A fitted model's guesses (not simulated directly):

We ran ML-r2SCAN on the yttrium scandium rhodium oxide Y8Sc3Rh9O20 (space group No. 65) and found that its density of electronic states at εF is 0.167 per eV per atom. When the strontium tantalum chromium oxide Sr3Ta3CrO3 (space group No. 194) is calculated with ML-r²SCAN+rVV10, the Pugh's ductility index (B/G) is 1.62. We ran ML-r²SCAN+rVV10 on the thallium cerium telluride TlCeTe2 (space group No. 166) (at 300 K) and found that its lattice thermal conductivity κL is 1.24 W/mK. When Pa4RuIr3 (space group I4/mmm) is calculated with ML-r2SCAN, the volume-specific absorption cross-section σ_abs/V of a small sphere in H₂O (400–700 nm) is 10.8 μm²/μm³. When Ba4ZnCu3Au2 (space group P3) is calculated with ML-r2SCAN, the elastic modulus c44 is 13.5 GPa. We ran ML-r2SCAN on TaB2 (space group P6/mmm) and found that its net spin moment is 0.000 Bohr magnetons per atom. We ran ML-r2SCAN on RuNbAl2 (space group Cm) and found that its ε″ (interband, 0.5 eV) is 30.4. We ran ML-r²SCAN+rVV10 shifted to the HSE06 gap on the cesium hafnium bromide Cs2HfBr6 (space group No. 190) and found that its optical constant n at 589 nm is 1.92.